{"formula": "Mo3H24C3N24O4", "sg": "P-1", "xc": "ML-G0W0 with spin-orbit coupling", "predicted E_g [eV]": 4.78}
{"formula": "Tl2YInBr6", "sg": "R3, #146", "xc": "ML-hybrid DFT (HSE06)", "predicted E_g [eV]": 3.46}
{"formula": "Ca4Hg8S3O9", "sg": "P-1, #2", "xc": "ML-hybrid DFT (HSE06)", "predicted E_g [eV]": 2.39}
{"formula": "SbO(PO4)", "sg": "P212121", "xc": "ML-hybrid DFT (HSE06)", "predicted E_g [eV]": 4.62}
{"formula": "BeSc2GeO6", "sg": "Pnma, #62", "xc": "ML-hybrid DFT (HSE06)", "predicted E_g [eV]": 6.07}
{"formula": "CsPtUTe3", "sg": "Cmcm, #63", "xc": "ML-hybrid DFT (HSE06)", "predicted E_g [eV]": 0.00}
{"formula": "Nd8P4Pd3", "sg": "C2/m, #12", "xc": "ML-hybrid DFT (HSE06)", "remark": "4f levels left out", "predicted E_g [eV]": 0.00}
{"formula": "In8Sn2O15", "sg": "C2/c, #15", "xc": "ML-hybrid DFT (HSE06)", "predicted E_g [eV]": 0.00}
{"formula": "Rb6ReC6N7", "sg": "P4/nmm, #129", "xc": "ML-DD-r²SCANH with spin-orbit coupling", "predicted E_g [eV]": 4.21}
{"formula": "BaCd2AsP", "sg": "P3m1, #156", "xc": "ML-hybrid DFT (HSE06)", "predicted E_g [eV]": 1.15}
{"formula": "Ba2Mg2As2O", "sg": "C2/m", "xc": "ML-hybrid DFT (HSE06)", "predicted E_g [eV]": 1.89}
{"formula": "NaHoCr2O8", "sg": "I-4m2, #119", "xc": "ML-hybrid DFT (HSE06)", "remark": "4f levels left out", "predicted E_g [eV]": 3.53}
{"formula": "Mg3Be3HgSe7", "sg": "I-42m", "xc": "ML-G0W0 with spin-orbit coupling", "predicted E_g [eV]": 3.41}
{"formula": "CaNbO2N", "sg": "P21/c, #14", "xc": "ML-hybrid DFT (HSE06)", "predicted E_g [eV]": 2.33}
{"formula": "Na3FrMn10Te12", "sg": "Amm2, #38", "xc": "ML-hybrid DFT (HSE06)", "predicted E_g [eV]": 2.05}
{"formula": "Ra2HBr2F", "sg": "P4/nmm, #129", "xc": "ML-hybrid DFT (HSE06)", "predicted E_g [eV]": 4.79}
{"formula": "Ba3ScIrO6", "sg": "R-3c, #167", "xc": "ML-hybrid DFT (HSE06)", "predicted E_g [eV]": 3.60}
{"formula": "Cs2AgNaI4", "sg": "P2/m, #10", "xc": "ML-hybrid DFT (HSE06)", "predicted E_g [eV]": 3.80}
{"formula": "RbNTeO3Cl4", "sg": "P-1, #2", "xc": "ML-hybrid DFT (HSE06)", "predicted E_g [eV]": 3.84}
{"formula": "KTl4In5Se10", "sg": "I4/mcm, #140", "xc": "ML-hybrid DFT (HSE06)", "predicted E_g [eV]": 1.59}
{"formula": "BeTa2O6", "sg": "C2, #5", "xc": "ML-hybrid DFT (HSE06)", "predicted E_g [eV]": 4.65}
{"formula": "ordered Cs2Zn0.5Cd2.5TeS3", "sg": "P21, #4", "xc": "ML-GW (G₀W₀@r²SCAN)", "predicted E_g [eV]": 3.28}
{"formula": "NaCrP2S6", "sg": "Fdd2, #43", "xc": "ML-hybrid DFT (HSE06)", "predicted E_g [eV]": 3.07}
{"formula": "Cu2CoCl5", "sg": "P4/nnc", "xc": "ML-hybrid DFT (HSE06)", "predicted E_g [eV]": 0.28}
{"formula": "PuZrO4", "sg": "P-1, #2", "xc": "ML-DD-r²SCANH with spin-orbit coupling", "predicted E_g [eV]": 3.40}
{"formula": "Lu2Pt2O7", "sg": "Imma, #74", "xc": "ML-hybrid DFT (HSE06)", "predicted E_g [eV]": 2.90}
{"formula": "Sc3TaO7", "sg": "P21212, #18", "xc": "an ML model of an optimally tuned hybrid with spin-orbit coupling", "predicted E_g [eV]": 5.82}
{"formula": "K2SnTe3", "sg": "C2/m, #12", "xc": "ML-hybrid DFT (HSE06)", "predicted E_g [eV]": 1.32}
{"formula": "Sr3Ge2Sb4", "sg": "Pm", "xc": "ML-DD-r²SCANH with spin-orbit coupling", "predicted E_g [eV]": 0.59}
{"formula": "KZnAsTe3", "sg": "P21/m, #11", "xc": "ML-hybrid DFT (HSE06)", "predicted E_g [eV]": 1.32}
{"formula": "NaBaTaNbO5N", "sg": "P4mm, #99", "xc": "ML-hybrid DFT (HSE06)", "predicted E_g [eV]": 2.28}
{"formula": "Bi2La2Se7", "sg": "P1", "xc": "ML-hybrid DFT (HSE06)", "predicted E_g [eV]": 1.02}